Estimates, from a fitted model

# ML-estimated band gap [eV]; ML-estimated static dielectric constant; ML-estimated formation enthalpy [eV/atom]
tetragonal BaLi2Ge0.9Si0.1Se4 (I-42m, no. 121) | 2.5, 10.4, -1.31
MgAg2SnS4 | 2.2, 8.0, -0.65
monoclinic P0.08As0.92S (P21/c, no. 14) | 2.3, 11.1, -0.17
tetragonal Cd3Sb1.6P0.4 (P42/nmc, no. 137) | 0.17, 24.7, -0.10
YNb2PO5 | 1.3, 26.9, -2.90
BeGeCu2Te4 | 0.9, 13.4, -0.22
calcium bismuth oxide Ca3Bi2O9 | 2.6, 15.2, -2.00
sodium lithium tin arsenide Na0.5Li0.5SnAs | 0.66, 19.4, -0.39
Cl2Hg0.95In0.05 | 4.1, 10.8, -0.81
lutetium thulium gallium oxide Lu1.8Tm1.2Ga5O12 | 4.9, 12.2, -2.91
monoclinic ytterbium lanthanum oxide Yb3LaO6 (P21/c, no. 14) | 4.4, 20.8, -3.76
Fe4LaAs6P6 | 0.14, 32.0, -0.49
CuGa15In3S2Se19 | 1.9, 12.1, -0.73
thallium lithium vanadium chloride Tl2LiVCl6 | 2.2, 11.4, -1.51
CsI0.85Br0.15 | 5.9, 6.4, -1.85
Cd12Ge17(Sc4O29)2 | 4.2, 11.0, -2.26
FeBr0.12I1.88 | 4.4, 6.9, -0.42
Ba2CdTeS6 (I4/m) | 2.2, 13.4, -1.16
Nb4Sr7Cl2O15 | 4.4, 15.4, -3.19
AlS0.02Te0.98 | 2.0, 12.0, -0.53
BiI0.61Cl0.39O | 1.9, 39.7, -1.14
scandium zinc fluoride Sc0.9Zn0.1F3 | 9.0, 6.8, -4.12
TlTe2I5 | 1.5, 15.3, -0.25
LaCaRu2O6 | 0.27, 22.4, -2.26